Machine-learning estimates, not calculations

Formula	Functional	Remark	Result
Mg (10-11) (P63/mmc) on top of NaCl (110) (Fm-3m)	ML-r²SCAN+rVV10	this method failed a lab check: work of separation	work of separation (WoS) 0.3 J m⁻²
HfTe3 (001) (P21/m) on top of WTe2 (001) (Pmn21)	ML-r²SCAN+rVV10	-	work of separation (WoS) 0.3 J m⁻²
InGaN2 (100) (Pmc21) [wurtzite (11-20)] on top of K2S (111) (Fm-3m)	ML-r²SCAN+rVV10	-	work of separation (WoS) 0.57 J m⁻²
NiMnSb (110) (F-43m) on top of Cr2AlC (0001) (P63/mmc)	ML-r²SCAN+rVV10	-	work of separation (WoS) 3.78 J m⁻²
TaB2 (10-11) (P6/mmm) on top of Na2PtO2 (011) (Immm)	ML-r²SCAN+rVV10	this method failed a lab check: work of separation	work of separation (WoS) 0.71 J m⁻²
Al (111) (Fm-3m) on top of Pd3Sn (100) (Pm-3m)	ML-r²SCAN+rVV10	-	work of separation (WoS) 4.17 J m⁻²
C2/m HgCdO2(11-1) on P-3m1 Cs2PtC2(10-10)	ML-r²SCAN+rVV10	-	work of separation (WoS) 0.54 J m⁻²
Pb(001) on Y2Si2O7(111) (thortveitite structure)	ML-r²SCAN+rVV10	this method failed a lab check: a work of adhesion's change between two substrates	interfacial cleavage energy 0.42 J m⁻²
Fm-3m Th(111) on P63/mmc C(0001)	ML-r²SCAN+rVV10	-	work of separation (WoS) 1.08 J m⁻²
V3Ge (110) (Pm-3n) on top of Co2B (101) (I4/mcm)	ML-r²SCAN+rVV10	-	work of separation (WoS) 5.73 J m⁻²
ZrPtGe (100) (Pnma) on top of TaSi2 (10-10) (P6422)	ML-r²SCAN+rVV10	-	work of separation (WoS) 4 J m⁻²
interface between Rh (111) and V-terminated A15-structured V3Si (001)	ML-r²SCAN+rVV10	this method has passed no lab check, and failed one on pairs that react	interfacial cleavage energy 5.03 J m⁻²
In (001) (I4/mmm) on top of TaP (001) (I41md)	ML-r²SCAN+rVV10	-	work of separation (WoS) 3.28 J m⁻²
FeAl3Si2 (100) (Pbcn) on top of NiAs (10-11) (P63/mmc)	ML-r²SCAN+rVV10	-	work of separation (WoS) 2.41 J m⁻²
ScS (100) (Fm-3m) on top of Ti3AlN (100) (Pm-3m)	ML-r²SCAN+rVV10	-	work of separation (WoS) 1.5 J m⁻²
FeCo (110) (Pm-3m) on top of LiBr (110) (Fm-3m)	ML-r²SCAN+rVV10	this method failed a lab check: work of separation	work of separation (WoS) 0.64 J m⁻²
La (111) (Fm-3m) on top of Ta2AlC (0001) (P63/mmc)	ML-r²SCAN+rVV10	-	work of separation (WoS) 3.38 J m⁻²
Cu2CdSiTe4 (001) (I-42m) on top of InGaAs2 (001) (P-4m2) [zincblende (100)]	ML-r²SCAN+rVV10	-	work of separation (WoS) 0.84 J m⁻²
R-3m Y2C(0001) on Fd-3m LiGa(111)	ML-r²SCAN+rVV10	-	work of separation (WoS) 1.36 J m⁻²
Li2Se (110) (Fm-3m) on top of Rh2S3 (100) (Pbcn)	ML-r²SCAN+rVV10	-	work of separation (WoS) 0.84 J m⁻²
Fm-3m LaS(100) on P6/mmm HfB2(10-11)	ML-r²SCAN+rVV10	-	work of separation (WoS) 1.77 J m⁻²
CdSe (10-10) (P63mc) on top of CaAgP (10-10) (P-62m)	ML-r²SCAN+rVV10	-	work of separation (WoS) 1.49 J m⁻²
interface between Sc (0001) and wurtzite-structured AlN (11−20)	ML-r²SCAN+rVV10	this method failed its lab check	interfacial cleavage energy 2.8 J m⁻²
BaPd (111) (Cmcm) on top of V (110) (Im-3m)	ML-r²SCAN+rVV10	-	work of separation (WoS) 2.4 J m⁻²